Machine-learning estimates, not calculations

| formula | space group | case | theory | remark | result |
|---|---|---|---|---|---|
| 4H-SiC | - | interstitial vanadium atom adjacent to a F-on-Si substitution | ML-estimated HSE06 | - | E_bind for EF at the CBM (energy released on pairing) 4.04 eV |
| θ-Al2O3 | C2/m, no. 12 | Ge diffusing interstitially, charge state +2 | surrogate r2SCAN | - | migration barrier 0.85 eV |
| monoclinic HfO2 | P21/c, no. 14 | Mn_Hf-Li_Hf complex | surrogate HSE06 | shallow levels aren't counted | trap level Et − Ev (4-/3-) 2.62 eV |
| β-Ga2O3 | C2/m | I on O's site next to a vacancy of O | estimated HSE06 | - | E_bind for Fermi level at the host's own trapped hole's level (energy released on pairing) -0.5 eV |
| Si | - | N_i-Cu_i complex | estimated HSE06 | shallow levels aren't counted | trap depth Ec − Et (1+/2+) 1.13 eV |
| wurtzite GaN | P63mc | S on N's site next to Ta on Ga's site | ML-predicted HSE06 | - | E_bind for S_N^{•} + Ta_Ga^{••} → (S_N–Ta_Ga)^{•••} (energy released on pairing) -1.27 eV |